Throughout this document, values are a machine-learned model's estimates of what the named functional would produce, not calculations or measurements. Some random noise has been added.

When N occupying one C site next to the Mo-on-Si substitution in 3C-SiC is treated with surrogate HSE06, the binding energy (separated minus paired, all defects neutral) is 2.0 eV.
At the surrogate HSE06 level, the total binding energy (fully separated minus clustered, neutral charge states throughout) for a vacancy decorated with one B and two Al on adjacent substitutional sites in germanium is about 1.08 eV.
Surrogate HSE06 puts the defect binding energy (pair and separate parts all uncharged, positive means bound) for interstitial Hf and the F interstitial in adjacent positions in the α-Al2O3 lattice at 7.66 eV.
This section concerns Ir(001)/bixbyite-type Y2O3(110) with Cr at 0.40 monolayer coverage between film and substrate (remark: this method failed a lab check: a work of adhesion's change between two substrates), whose relaxed adhesion energy (work per area to split the interface, minimized over which surface keeps the impurity) in surrogate r2SCAN+rVV10 is 2.5 J/m².
In the case of the Co_i defect at the boundary between Si(001) and a film of Sn (remark: an idealized interface), the segregation energy (final minus initial energy as the dopant leaves the semiconductor interior for the best interface site) from surrogate r2SCAN is -1.6 eV.
At the surrogate HSE06 level, the association energy (energy released on pairing, with all species neutral) for a single Li interstitial in the first coordination shell of a single Pt interstitial in silicon is 1.06 eV.
When the Mo(110)-on-NbB(111) (CrB structure) interface carrying N impurities at 2.9e14 cm⁻² (remark: not checked against measurements) is treated with surrogate r2SCAN, the relaxed work of adhesion is about 4.0 J/m2.
We report the surrogate HSE06 binding energy (separated minus paired, all defects neutral) for Ti occupying one B site immediately neighbouring one C atom in place of a host B atom in zinc-blende BAs as 1.3 eV.
